Surrogate-model predictions

Formula	Space group	Case	Theory	Remark	Result
beta-Ga2O3	C2/m	complex of Mo replacing a Ga atom and a Ga atom at an interstitial site	ML-HSE06	-	defect-pair binding energy for Mo_Ga(+1) + Ga_i(+3) → Mo_Ga–Ga_i(+4) -0.78 eV
α-GaN	-	nearest-neighbor pair of a titanium atom occupying a gallium site and a carbon atom occupying a nitrogen site	ML-HSE06	shallow levels aren't counted	+1/0 charge-state transition energy above the VBM 0.11 eV
zinc-blende AlAs	-	Ta atom at an interstitial site with charge +4	surrogate HSE06	-	migration barrier 2.11 eV
diamond	-	Mg on C's site next to interstitial Cu	ML-estimated HSE06	-	complex binding energy with E_F at mid-gap 3.72 eV
monoclinic HfO2	P21/c	first-neighbour pair formed by Ag substituting for Hf and the Be-on-Hf substitution	surrogate HSE06	-	binding energy (positive if they attract) (Ag_Hf(-2) + Be_Hf(-2) → Ag_Hf–Be_Hf(-4)) 0.05 eV
wurtzite AlN	P63mc	Mn on Al's site next to interstitial H	surrogate HSE06	-	binding energy (positive if they attract) (Mn_Al(-1) + H_i(+1) → Mn_Al–H_i(0)) 1.31 eV
bixbyite In2O3	Ia-3	nearest-neighbour configuration of a single Ta atom replacing In and the Lu-on-In substitution	ML-predicted HSE06	-	binding energy of the complex formed via Lu_In(0) + Ta_In(+2) → Lu_In–Ta_In(+2) 0.11 eV
rhombohedral YOF	-	interstitial vanadium diffusion, charge state +2	ML-HSE	-	migration barrier 1.56 eV
GaAs	F-43m	interstitially diffusing Nb, q = +1, zinc-blende	estimated HSE06	-	energy barrier for diffusion (excluding formation) 1.57 eV
wurtzite ZnO	-	Ga on O's site next to interstitial Mn	estimated HSE06	shallow levels aren't counted	CBM-referenced depth of ε(+1/0) 0.35 eV
CdTe	F-43m	diffusing Mn interstitials in charge state +1, zinc-blende	estimated r2SCAN	-	migration barrier 0.49 eV
hexagonal La2O3	-	single H interstitial with one W atom in place of a host La atom as its nearest neighbour	estimated HSE06	shallow levels aren't counted	+1/0 level, VBM-referenced 3.47 eV